Machine-learning estimates, not calculations

Compound  Theory  Remark  Result
rhombohedral MoB$_{2}$(10-11) on tetragonal TaRu(101)  ML-estimated r²SCAN+rVV10  -  work of separation per unit area 5.5 J/m2
I-42m Cu2HgSiTe4(110) on Fm-3m BaF2(110)  ML-estimated r²SCAN+rVV10  -  work of separation per unit area 0.37 J/m2
tetragonal Y$_{2}$BiO$_{2}$(001) on orthorhombic La$_{2}$TiO$_{5}$(100)  ML-estimated r²SCAN+rVV10  this method failed a lab check: work of separation  work of separation per unit area 1.85 J/m2
cubic PaIr$_{3}$(110) on cubic YNiSb(110)  ML-estimated r²SCAN+rVV10  this method failed a lab check: work of separation  work of separation per unit area 3.55 J/m2
orthorhombic YSi(010) on hexagonal NbGe$_{2}$(0001)  ML-estimated r²SCAN+rVV10  -  work of separation per unit area 2.52 J/m2
hexagonal TiB$_{2}$(10-12) on tetragonal MnF$_{2}$(110)  ML-estimated r²SCAN+rVV10  this method failed a lab check: work of separation  work of separation per unit area 1.97 J/m2
cubic HoHg(110) on cubic NbRuSb(110)  ML-estimated r²SCAN+rVV10  this method failed a lab check: work of separation  work of separation per unit area 2.74 J/m2
Imm2 SrSi6N8(010) on Fm-3m Li2Te(111)  ML-estimated r²SCAN+rVV10  -  work of separation per unit area 0.72 J/m2
cubic MgCu$_{2}$(111) on cubic YZn(111)  ML-estimated r²SCAN+rVV10  -  work of separation per unit area 3.32 J/m2
cubic Ir$_{2}$P(110) on cubic CuAu$_{3}$(111)  ML-estimated r²SCAN+rVV10  -  work of separation per unit area 2.7 J/m2
Sn(100) coating on NbSi$_{2}$(11−21) (C40 type)  ML-estimated r²SCAN+rVV10  this method has passed no lab check, and failed one on pairs that react  interface separation energy 1.76 J/m2
tetragonal Cu$_{2}$CdSnTe$_{4}$(101) on tetragonal YPO$_{4}$(100)  ML-estimated r²SCAN+rVV10  -  work of separation per unit area 0.38 J/m2
Fm-3m PaAs(100) on Cmcm BaPd(010)  ML-estimated r²SCAN+rVV10  -  work of separation per unit area 0.81 J/m2
Au(001) coating on Ti$_{2}$N(101) (anti-rutile type)  ML-estimated r²SCAN+rVV10  this method has passed no lab check, and failed one on pairs that react  interface separation energy 3.2 J/m2
hexagonal VB$_{2}$(10-12) on cubic Ag(100)  ML-estimated r²SCAN+rVV10  -  work of separation per unit area 2.76 J/m2
tetragonal ZrAl$_{3}$(001) on tetragonal BiOF(001)  ML-estimated r²SCAN+rVV10  this method failed a lab check: work of separation  work of separation per unit area 1.03 J/m2